Ir4CoAl [P4/mmm] | ML-DFT-r2SCAN | cohesive energy: 6.4 eV/atom
Pd6Ir5Sn [Cmmm] | ML-DFT-r2SCAN | cohesive energy: 5.3 eV/atom
BaSr3In2O7 [P63mc] | ML-DFT-r2SCAN | cohesive energy: 5.0 eV/atom
CaPd5Ge2 [Immm] | ML-DFT-r2SCAN | cohesive energy: 4.4 eV/atom
Y2Pt3 [Cmce] | ML-DFT-r2SCAN | cohesive energy: 6.3 eV/atom
InSi18Sb6 [C2/m, No. 12] | ML-DFT-r2SCAN | cohesive energy: 4.0 eV/atom
BiNa2O4 [P2/c, No. 13] | ML-DFT-r2SCAN | cohesive energy: 3.5 eV/atom
Pd2NiFeAs2 [P-4m2, No. 115] | ML-DFT-r2SCAN | cohesive energy: 4.1 eV/atom